trigonal SbSe(01-15) in P-3m1, no. 164 | ML-RPBE | adsorption energy of OH by RPBE: 0.57 eV
cubic AlSb(100) with a cubic SmRh(100) overlayer | ML-r2SCAN+rVV10 with HSE06 band edges (remark: this method failed a lab check; 4f levels left out) | electron barrier: 0.97 eV
HfB2 on GaN(000-1) | ML-r²SCAN | interface energy: 0.14 J/m²
Pt(100) contact to 1L-ZrSe3 | ML-r2SCAN+rVV10 | unrelaxed work of separation: 2.18 J/m²